Machine-learning estimates, not calculations

{"formula": "hexagonal SrIn2P2(10-10) on a tetragonal InGaAs2(100) [zincblende (110)] substrate", "xc": "estimated r²SCAN+rVV10", "work of separation [J/m²]": 0.61}
{"formula": "tetragonal MoO2(100) on a hexagonal BaAg5(11-21) substrate", "xc": "estimated r²SCAN+rVV10", "work of separation [J/m²]": 1.2}
{"formula": "Ca(001) on PdSi(011) (MnP structure)", "xc": "estimated r²SCAN+rVV10", "remark": "this method has passed no lab check, and failed one on pairs that react", "work of separation [J/m²]": 2.35}
{"formula": "rhombohedral ZnTiO3(10-14) on a SiO2(100) (I-42d) substrate", "xc": "estimated r²SCAN+rVV10", "work of separation [J/m²]": 2.78}
{"formula": "R-3m Ba3P2O8(0001) on R-3m Bi2Te3(0001)", "xc": "estimated r²SCAN+rVV10", "work of separation [J/m²]": 0.24}
{"formula": "P-3m1 Tm2O2S(0001) on Fd-3m Si(111)", "xc": "estimated r²SCAN+rVV10", "work of separation [J/m²]": 1.84}
{"formula": "Al-terminated AlB2(0001) (aluminium diboride type) with a TiN(001) overlayer", "xc": "estimated r²SCAN+rVV10", "remark": "this method has passed no lab check, and failed one on pairs that react", "work of separation [J/m²]": 1.6}
{"formula": "orthorhombic MgB4(001) on a monoclinic GdTaO4(010) substrate", "xc": "estimated r²SCAN+rVV10", "work of separation [J/m²]": 1.56}
{"formula": "hexagonal Hf2S(0001) on a cubic LaTe(100) substrate", "xc": "estimated r²SCAN+rVV10", "work of separation [J/m²]": 1.88}
{"formula": "P6/mmm YSi2(11-20) on P21/c BaO2H2(001)", "xc": "estimated r²SCAN+rVV10", "remark": "this method failed a lab check: work of separation", "work of separation [J/m²]": 0.76}
{"formula": "monoclinic Nb2Se(001) on a trigonal La2O2Se(0001) substrate", "xc": "estimated r²SCAN+rVV10", "remark": "this method failed a lab check: work of separation", "work of separation [J/m²]": 0.95}
{"formula": "Fm-3m YH2(111) on Pmmn RuB2(110)", "xc": "estimated r²SCAN+rVV10", "work of separation [J/m²]": 2.58}
{"formula": "cubic Nb3Al2C(110) on a cubic PbF2(110) substrate", "xc": "estimated r²SCAN+rVV10", "remark": "this method failed a lab check: work of separation", "work of separation [J/m²]": 1.54}
{"formula": "Im-3m W(100) on Immm LiC(101)", "xc": "estimated r²SCAN+rVV10", "remark": "this method failed a lab check: work of separation", "work of separation [J/m²]": 2.85}
{"formula": "hexagonal TaSi2(0001) on an orthorhombic CuTe(001) substrate", "xc": "estimated r²SCAN+rVV10", "work of separation [J/m²]": 1.2}
{"formula": "tetragonal MgSiAs2(101) on a tetragonal SrMoO4(001) substrate", "xc": "estimated r²SCAN+rVV10", "work of separation [J/m²]": 0.64}
{"formula": "I41/amd ScVO4(101) on I41/a BaAu2O4(112)", "xc": "estimated r²SCAN+rVV10", "work of separation [J/m²]": 1.39}
{"formula": "Pm-3n Nb3Au(111) on Pm-3m VTc(111)", "xc": "estimated r²SCAN+rVV10", "work of separation [J/m²]": 5.82}
{"formula": "Fm-3m ScB12(100) on Fm-3m LiBr(100)", "xc": "estimated r²SCAN+rVV10", "remark": "this method failed a lab check: work of separation", "work of separation [J/m²]": 0.56}
{"formula": "cubic Rh(110) on a rhombohedral NaYS2(10-14) substrate", "xc": "estimated r²SCAN+rVV10", "remark": "this method failed a lab check: work of separation", "work of separation [J/m²]": 2.12}
{"formula": "Cmcm ZrTe5(010) on Cmcm TiSi2(021)", "xc": "estimated r²SCAN+rVV10", "work of separation [J/m²]": 0.61}
{"formula": "orthorhombic RuB2(001) on a hexagonal Re(10-11) substrate", "xc": "estimated r²SCAN+rVV10", "work of separation [J/m²]": 4.67}
{"formula": "RuB2(110) (ruthenium diboride type) with a Pd(111) overlayer", "xc": "estimated r²SCAN+rVV10", "remark": "this method has passed no lab check, and failed one on pairs that react", "work of separation [J/m²]": 4.22}
{"formula": "tetragonal NbRu(111) on a monoclinic Ni3Sn4(001) substrate", "xc": "estimated r²SCAN+rVV10", "work of separation [J/m²]": 3.47}